These notes report only estimates from a machine-learned model of what the named methods would give, not calculations or measurements. Some random noise has been added.

The interfacial work of separation (both surfaces relaxed, impurity retained by the one that binds it more strongly) that ML-r2SCAN+rVV10 assigns to the Au(001)/Ni₂B(112) (CuAl2 structure) junction incorporating 5.9 H atoms per square nanometre (remark: this method has passed no lab check, and failed one on pairs that react) is 2.4 J m-2.
Estimated work of separation (relaxed separated slabs minus the joined interface, per unit area, with the impurity on its preferred side) for the TiN(001)/Al₂O₃(0001) (corundum structure) stack with H at a coverage of 0.17 ML between the layers (remark: not checked against measurements) (ML-r2SCAN): about 0.14 J m-2.
The ML-r2SCAN number for the relaxed separation work (lower of the values for leaving the impurity on the film or on the substrate) of the Bi(0001)/YB₆(111) (calcium hexaboride structure) boundary decorated with Al at a coverage of 0.86 ML (remark: not checked against measurements) is 0.7 J m-2.
The ML-r2SCAN+rVV10 value of the separation energy per unit area (after relaxation, impurity kept on the side that minimizes the energy) for Cu(111) on Sr-terminated SrMoO₃(001) (cubic perovskite structure) with H at an areal density of 2.5 nm^-2 trapped beneath the film (remark: this method has passed no lab check, and failed one on pairs that react) is 1.1 J m-2.
Within the ML-r2SCAN+rVV10 approximation, the work of separation (relaxed separated slabs minus the joined interface, per unit area, with the impurity on its preferred side) for Cu(111)/Sr₂TiO₄(001) (K2NiF4 structure) with an amount of Cr equivalent to 1 ML between film and substrate (remark: this method failed a lab check: a work of adhesion's change between two substrates) takes the value about 1.7 J m-2.
Result for the interface between TiN(001) and C-terminated W₂C(110) (ζ-Fe2N structure) containing B impurities at 1.0e15 cm⁻² (remark: not checked against measurements), ML-r2SCAN level, relaxed separation work: 1.49 J m-2.
Our ML-r2SCAN estimate of the relaxed work of adhesion for the Cr(110)/Pd₂Si(112̄1) (Fe2P structure) interface with 0.50 ML of C (remark: not checked against measurements) is about 2.0 J m-2.
If ML-r2SCAN+rVV10 is used for the Na(110)/B-terminated ZrB₂(0001) (aluminium diboride structure) junction incorporating B impurities at 1.0e15 cm⁻² (remark: this method has passed no lab check, and failed one on pairs that react), the resulting relaxed work of separation is about 1.8 J m-2.
Q: What is the ML-r2SCAN relaxed film-substrate work of separation for Au(111) on SiC(110) (zinc blende structure) with Zr at a coverage of 1/4 ML between them (remark: not checked against measurements)? A: 1.9 J m-2.
Q: What is the ML-r2SCAN film-substrate work of separation (including relaxation, with the impurity remaining on the surface where it is more stable) for TiN(001) on TaN-terminated Ta₂N(112̄1) (ε-Fe2N structure) with 0.29 ML of O where the two meet (remark: not checked against measurements)? A: about 0.9 J m-2.
This section concerns TiN(001) deposited over O at a dose of 7.1e14 cm^-2 on TaN(101̄0) (tungsten carbide structure) (remark: this method has passed no lab check, and failed one on pairs that react), whose interfacial work of separation in ML-r2SCAN+rVV10 is 1.67 J m-2.
The ML-r2SCAN+rVV10 relaxed work of separation (cost per unit area of detaching the film, with the impurity on the more favourable face) for the Au(001)/B-terminated NbB₂(0001) (aluminium diboride structure) junction incorporating B at 8.0 atoms per nm² (remark: this method has passed no lab check, and failed one on pairs that react) is 2.16 J m-2.
The entry for a layer of Rh(111) on a substrate of MgF₂(101) (rutile structure) with F at 0.59 monolayer coverage sandwiched between them (remark: this method failed a lab check: a work of adhesion's change between two substrates) records the ML-r2SCAN+rVV10 interfacial work of separation as 0.6 J m-2.
ML-r2SCAN+rVV10 relaxed work of separation for the Bi(0001)-on-CoSi₂(111) (fluorite structure) interface carrying 2.29 ML of Mn (remark: this method has passed no lab check, and failed one on pairs that react): 2.5 J m-2.
